BaSi6N8 (Imm2), N vacancy; ML-DD-RSH-CAM (remark: further charges may be stable); (0/1−) defect level above the top of the valence band: 4.35 eV
AgCu2PSe4 (#121), Br_{Se}; ML-r2SCAN with HSE06 band edges (remark: further charges may be stable); (0/1−) defect level above the top of the valence band: 0.64 eV
Zn3O2S (#4), Ag_{S}; ML-r2SCAN+rVV10 with HSE06 band edges (remark: further charges may be stable); (0/1−) defect level above the top of the valence band: 2.18 eV
MgCd2S3 (#43), Vac_{Mg}; ML-r2SCAN with HSE06 band edges (remark: further charges may be stable); (0/1−) defect level above the top of the valence band: 1.34 eV
AlSbTe3 (#160), Te_{Al}; ML-HSE06 (remark: further charges may be stable); (0/1−) defect level above the top of the valence band: 0.36 eV
TlKTe (#62), Vac_{K}; ML-HSE06 (remark: further charges may be stable); (0/1−) defect level above the top of the valence band: 0.13 eV
hexagonal Dy2O3, Mg_{Dy}; ML-r2SCAN with HSE06 band edges (remark: further charges may be stable; 4f levels left out); (0/1−) defect level above the top of the valence band: 0.91 eV
W2MoSe6 (#187), Nb_{Mo}; ML-r2SCAN+rVV10 with HSE06 band edges (remark: further charges may be stable); (0/1−) defect level above the top of the valence band: 0.10 eV
In7GaP8 (#155), Mg_{Ga}; ML-r2SCAN+rVV10 with HSE06 band edges (remark: further charges may be stable); (0/1−) defect level above the top of the valence band: 0.04 eV
CuNiSbS3 (#19), Cu_{Ni}; ML-r2SCAN with HSE06 band edges (remark: further charges may be stable); (0/1−) defect level above the top of the valence band: 0.96 eV
Cu2MgSnSe4 (I-4), Nb on Mg's site; ML-r2SCAN with HSE06 band edges (remark: further charges may be stable); (0/1−) defect level above the top of the valence band: 1.27 eV
AlCr8Ga3Rh4S24 (#2), Fe_{Ga}; ML-r2SCAN with HSE06 band edges (remark: further charges may be stable); (0/1−) defect level above the top of the valence band: 1.02 eV
RbPt2Se3 (R-3m), Pt vacancy; ML-r2SCAN with HSE06 band edges (remark: further charges may be stable); (0/1−) defect level above the top of the valence band: 0.85 eV
ZnCd3Te4 (P-43m), Zn on Te's site; ML-DD-RSH-CAM (remark: further charges may be stable); (0/1−) defect level above the top of the valence band: 1.82 eV
CdSnAsP (#24), Al_{Sn}; ML-r2SCAN+rVV10 with HSE06 band edges (remark: further charges may be stable); (0/1−) defect level above the top of the valence band: 0.01 eV
Sc2Si2O7 (#227), substitutional vanadium on the Sc site; ML-DD-RSH-CAM (remark: further charges may be stable); (0/1−) defect level above the top of the valence band: 4.30 eV
LiMg2InS4 (#121), Vac_{Li}; ML-r2SCAN with HSE06 band edges (remark: further charges may be stable); (0/1−) defect level above the top of the valence band: 1.15 eV
K5Cs3Mo4O16 (#186), Vac_{O}; ML-r2SCAN with HSE06 band edges (remark: further charges may be stable); (0/1−) defect level above the top of the valence band: 5.52 eV
Ga2O3 (C2/m), C on O's site; ML-r²SCAN (remark: further charges may be stable); (0/1−) defect level above the top of the valence band: 3.42 eV
Mg2SiS4 (#62), N_{S}; ML-r2SCAN with HSE06 band edges (remark: further charges may be stable); (0/1−) defect level above the top of the valence band: 0.85 eV
MgZn3O4 (#31), Li_{Zn}; ML-r2SCAN with HSE06 band edges (remark: further charges may be stable); (0/1−) defect level above the top of the valence band: 0.78 eV
SiP2O7 (#176), Be_{Si}; ML-HSE06 (remark: further charges may be stable); (0/1−) defect level above the top of the valence band: 1.47 eV
Ca3Al2As4 (#15), substitutional vanadium on the Al site; ML-HSE06 (remark: further charges may be stable); (0/1−) defect level above the top of the valence band: 0.90 eV
benitoite-type BaSi4O9, N_{O}; ML-r2SCAN with HSE06 band edges (remark: further charges may be stable); (0/1−) defect level above the top of the valence band: 2.16 eV